Neural-network predictions for materials that may not exist (not calculations):

Formula, Symmetry, Functional, Plasma frequency [eV]
Pd2PtRhLa4, "P2/m, no. 10", ML-r²SCAN, 3.96
V24Sn3MoW, P21/c, ML-r²SCAN, 2.07